Surrogate-model predictions

zinc-blende boron nitride in F4̄3m, V_B-mediated Na_B diffusion, -5 charge state / estimated DFT-r2SCAN / migration barrier 3.35 eV
zircon-type hafnium orthosilicate in I4₁/amd, migration of the gallium interstitial, -1 charge state / surrogate DFT-HSE06 / migration barrier 0.52 eV
SiC in P63mc, Ti migration by the vacancy mechanism, 4H, on Si's site, paired with a vacancy of Si, charge -1 / ML-DFT-r2SCAN / migration barrier 4.09 eV
β-gallium(III) oxide in C2/m, V_O-mediated Se_O diffusion, neutral / ML-DFT-r2SCAN / migration barrier 3.71 eV
cuprite copper(I) oxide in Pn3̄m, migration of the titanium interstitial, +4 charge state / ML-DFT-HSE06 / migration barrier 0.87 eV
CaF2 in Fm-3m, Te migration by the vacancy mechanism, fluorite-type, on F's site, paired with a vacancy of F, charge 0 / ML-DFT-r2SCAN / migration barrier 2.34 eV
Sc2O3 in Ia-3, Mo migration by the interstitial mechanism, bixbyite, charge +2 / ML-DFT-HSE06 / migration barrier 2.15 eV
rutile germania in P4₂/mnm, migration of the cobalt interstitial, +2 charge state / ML-DFT-r2SCAN / migration barrier 0.49 eV
rhombohedral yttrium oxyfluoride in R3̄m, migration of the tin interstitial, +4 charge state / ML-DFT-r2SCAN / migration barrier 2.45 eV
rhombohedral LAO in R3̄c, migration of the bromine interstitial, +1 charge state / ML-predicted DFT-r2SCAN / migration barrier 1.63 eV
rutile stannic oxide in P4₂/mnm, V_Sn-mediated As_Sn diffusion, -3 charge state / ML-predicted DFT-HSE06 / migration barrier 2.74 eV
rock-salt zirconium mononitride in Fm3̄m, V_N-mediated P_N diffusion / surrogate DFT-r2SCAN / migration barrier 3.86 eV
polar orthorhombic hafnia in Pca2₁, migration of the indium interstitial, +3 charge state / ML-DFT-r2SCAN / migration barrier 2.15 eV
bixbyite yttria in Ia3̄, migration of the phosphorus interstitial, +5 charge state / surrogate DFT-r2SCAN / migration barrier 2.79 eV
Al2O3 in C2/m, Ta migration by the interstitial mechanism, θ-phase, charge +3 / estimated DFT-r2SCAN / migration barrier 1.75 eV
ordered ferroelectric HZO in Pc, migration of the manganese interstitial, +2 charge state / ML-predicted DFT-r2SCAN / migration barrier 2.18 eV
MgO in Fm-3m, Co migration by the interstitial mechanism, rock-salt, charge +3 / ML-DFT-r2SCAN / migration barrier 1.01 eV
NiSi2 in Fm-3m, O migration by the vacancy mechanism, fluorite-type, on Ni's site, paired with a vacancy of Ni / ML-DFT-r2SCAN / migration barrier 2.54 eV
germanium, migration of the copper interstitial, neutral / surrogate DFT-r2SCAN / migration barrier 0.13 eV
BAs in F-43m, vanadium migration by the interstitial mechanism, zinc-blende, charge +1 / surrogate DFT-r2SCAN / migration barrier 2.27 eV
ordered zinc-blende SiGe in F4̄3m, migration of the rhenium interstitial, +1 charge state / estimated DFT-r2SCAN / migration barrier 1.46 eV
bixbyite indium(III) oxide in Ia3̄, migration of the iron interstitial, +1 charge state / estimated DFT-HSE06 / migration barrier 0.61 eV
rutile titania in P4₂/mnm, migration of the platinum interstitial, +4 charge state / ML-predicted DFT-r2SCAN / migration barrier 1.53 eV
monoclinic zirconium dioxide in P2₁/c, V_O-mediated Se_O diffusion, neutral / surrogate DFT-r2SCAN / migration barrier 2.84 eV
zinc-blende ZnS in F4̄3m, migration of the hafnium interstitial, +1 charge state / ML-estimated DFT-HSE06 / migration barrier 1.43 eV
WSe2 in P63/mmc, Pt migration by the interstitial mechanism, bulk 2H, charge +2 / estimated DFT-HSE06 / migration barrier 1.32 eV
aluminum arsenide, migration of the phosphorus interstitial, +1 charge state / estimated DFT-r2SCAN / migration barrier 0.82 eV
wurtzite beryllia in P6₃mc, migration of the iron interstitial, +2 charge state / ML-estimated DFT-HSE06 / migration barrier 1.35 eV
indium(III) phosphide, V_In-mediated Cd_In diffusion, -4 charge state / ML-estimated DFT-HSE06 / migration barrier 1.84 eV
GaP in F-43m, Nb migration by the vacancy mechanism, zinc-blende, on Ga's site, paired with a vacancy of Ga, charge -2 / ML-estimated DFT-HSE06 / migration barrier 2.25 eV
TiN in Fm-3m, He migration by the interstitial mechanism, rock-salt / ML-estimated DFT-r2SCAN / migration barrier 0.73 eV
aluminum nitride, migration of the molybdenum interstitial, +1 charge state / ML-estimated DFT-r2SCAN / migration barrier 2.02 eV